Predictions of a model fitted to DFT for possibly hypothetical materials:

Ga (010) bonded to ZnO (10−10) by ML-r²SCAN+rVV10 with HSE06 band edges => φBn -0.09 eV